ML estimates for real and hypothetical materials (not simulated directly).

ML-r²SCAN+rVV10 with HSE06 band edges gives cubic ZrMo<sub>2</sub>(110) on zircon-type ZrSiO<sub>4</sub>(110) (remark: this method failed a lab check) an electron injection barrier of 1.53 eV.
ML-r²SCAN+U+rVV10 gives Rb<sub>3</sub>TlMn<sub>2</sub>Br<sub>9</sub> (rubidium thallium manganese bromide) (P-3m1) a formation enthalpy of -1.42 eV atom⁻¹.
ML-r²SCAN+rVV10 gives amorphous Sb52Si13Te16Se19 (remark: a learned potential made the glass) a Young's modulus E of 24.9 GPa.
ML-DFT (r2SCAN) gives CdZnTe<sub>2</sub>(110) contacted by La a specific interfacial energy of -3.43 J/m².
ML-r²SCAN with HSE06 band edges gives Y vacancy in LaY8Mo9N27 (Ama2) (in the growth that favours it most) (remark: further charges may be stable) a formation energy for E<sub>F</sub> in the middle of the band gap of 5.23 eV.
ML-hybrid DFT (HSE06) gives RbKAuP (rubidium potassium gold phosphide) (P2<sub>1</sub>/m) an estimated band gap of 1.52 eV.
ML-DFT (r2SCAN) predicts that Al3 C3 Ge2 Ti17 V3 (P-6m2) has a bulk modulus of 136 GPa.
ML-r²SCAN+rVV10 predicts that Be1 Br2 H2 (C2/c) has an average electron effective mass of 0.65 m_0.
ML-DFT (r2SCAN) predicts that Al3 Br5 Pt1 Pu1 Sr2 (Pnma) has a formation enthalpy of -1.52 eV atom⁻¹.
ML-DFT (r2SCAN) predicts that Ag2 As1 S4 Sb1 (Imma) has a bulk modulus of 74 GPa.
ML-r²SCAN+rVV10 with HSE06 band edges predicts that monoclinic Pd<sub>5</sub>B<sub>2</sub>(100) on trigonal Si<sub>3</sub>N<sub>4</sub>(10-10), coincidence cell 2 (remark: this method failed a lab check) has an electron injection barrier of 4.31 eV.
ML-DFT (r2SCAN) predicts that HoPdSi (holmium palladium silicide) (Pnma) has a formation enthalpy of -1.06 eV atom⁻¹.
ML-DFT (r2SCAN) predicts that Cd<sub>3</sub>Y<sub>2</sub>O<sub>6</sub> (cadmium yttrium oxide) (I4/mmm) has an average electron effective mass of 0.34 m_0.
ML-DFT (r2SCAN) predicts that Si and Nb on each other's sites in CaNbAlSi3 (P6/mmm) (charge: 0) has an energy cost of swapping two nearby atoms of 2.66 eV.
ML-r²SCAN+U on a learned potential's paths gives Sr migration by the vacancy mechanism in SrNiO2 (Cmcm) (charge: 2, path: the easiest) a migration barrier of 1.49 eV.
ML-DFT (r2SCAN) gives Ta<sub>3</sub>Te<sub>4</sub> (tantalum telluride) (P6<sub>3</sub>/m) a ρ(300 K) of 275 μΩ-cm.
ML-HSE06 + SOC gives a GaAsP (12.5% P)/Zn<sub>0.4375</sub>Cd<sub>0.3125</sub>Mg<sub>0.25</sub>Se<sub>0.625</sub>Te<sub>0.375</sub> heterostructure, coherently strained to (001)-oriented In<sub>0.625</sub>Al<sub>0.375</sub>As (remark: this method failed a lab check) a valence-band offset (GaAs<sub>0.875</sub>P<sub>0.125</sub> minus Zn<sub>0.4375</sub>Cd<sub>0.3125</sub>Mg<sub>0.25</sub>Se<sub>0.625</sub>Te<sub>0.375</sub>) of 0.67 eV.
ML-r²SCAN+U predicts that Ac8Al8Ir7RuO48 (Cmcm) has an estimated band gap of 0.15 eV.
ML-DFT (r2SCAN) gives amorphous 58.2SnO<sub>2</sub>–27.7Al<sub>2</sub>O<sub>3</sub>–14.2Ga<sub>2</sub>O<sub>3</sub> (mol%) (remark: a learned potential made the glass) a zero-frequency dielectric constant of 11.9.
ML-DFT (r2SCAN) gives Be1 Ca3 Ga6 Na2 O14 (P-1) an electronic dielectric permittivity ε<sub>el</sub> (r2SCAN meta-GGA) of 3.08.
ML-r²SCAN+U and HSE06 gives Cu1 Fe1 O10 Te4 (P4<sub>2</sub>/nbc) a static dielectric constant κ of 14.9.
ML-DFT (r2SCAN) predicts that a dilute Ag solute in Ge (Im-3m) has a solution energy relative to the elemental solute of 0.95 eV.
ML-r²SCAN+rVV10 gives C15H19KN2OS (P-1) an average electron effective mass of 6.6 m_0.
ML-r²SCAN+rVV10 predicts that Fm-3m PrN(100) on Pnma NiGe(001) (remark: this method failed a lab check) has an ideal work of separation (W<sub>sep</sub>) of 1.74 J/m².